Approximate values from a learned model for known or invented materials:

Q: What does ML-r2SCAN+rVV10 give for a neutral nickel-site vacancy (V_{Ni}) in Ni3GeTe4 (space group I-42m) (Ni-rich)?
A: The formation energy is 0.22 eV.

Q: What does ML-r²SCAN give for a neutral germanium-site vacancy (V_{Ge}) in Sc2Mn3Sn4Ge3 (space group P63/mmc) (Ge-rich)?
A: The formation energy is 1.12 eV.